Neural-network predictions for real and hypothetical materials (not simulated directly).

We ran ML-DFT-r2SCAN on KAu(IO$_{3}$)$_{4}$ [C2, #5] and found that its estimated direct band gap deformation potential ∂E$_{g}$,dir/∂ln V is -0.3 eV.
We ran ML-DFT-r2SCAN on Li18ScTaBO17 [C2/c] and found that its estimated direct band gap deformation potential ∂E$_{g}$,dir/∂ln V is 0.0 eV.
We ran ML-DFT-r2SCAN on ThNb(PO$_{4}$)$_{2}$ [C2/m, #12] and found that its estimated direct band gap deformation potential ∂E$_{g}$,dir/∂ln V is 0.4 eV.
We ran ML-DFT-r2SCAN on lanthanum scandium oxide [Pnma, #62] and found that its estimated direct band gap deformation potential ∂E$_{g}$,dir/∂ln V is -1.5 eV.
We ran ML-DFT-r2SCAN on KLaZn(CN)6 [P-31c] and found that its estimated direct band gap deformation potential ∂E$_{g}$,dir/∂ln V is -0.7 eV.
We ran ML-DFT-r2SCAN on CdZnO2 [Pna21] and found that its estimated direct band gap deformation potential ∂E$_{g}$,dir/∂ln V is -0.4 eV.
When Zn$_{2}$OS [Pmmn, #59] is calculated with ML-DFT-r2SCAN, the estimated direct band gap deformation potential ∂E$_{g}$,dir/∂ln V is -3.0 eV.
When Co2VMoO6 [R3] is calculated with ML-r²SCAN+U, the estimated direct band gap deformation potential ∂E$_{g}$,dir/∂ln V is 1.6 eV.
When CsAuF6 [R-3] is calculated with ML-DFT-r2SCAN, the estimated direct band gap deformation potential ∂E$_{g}$,dir/∂ln V is 0.3 eV.
When C$_{3}$H$_{4}$NaN$_{3}$O$_{4}$ [C2/m, #12] is calculated with ML-r²SCAN+rVV10, the estimated direct band gap deformation potential ∂E$_{g}$,dir/∂ln V is 1.0 eV.
We ran ML-r²SCAN+U on Ti$_{2}$Fe$_{6}$BiSe$_{9}$O$_{42}$ [P4/mmm, #123] and found that its estimated direct band gap deformation potential ∂E$_{g}$,dir/∂ln V is -1.3 eV.
When Nd3Ti3O8Se2 [P21/m] is calculated with ML-r²SCAN+U (remark: 4f levels left out), the estimated direct band gap deformation potential ∂E$_{g}$,dir/∂ln V is 0.8 eV.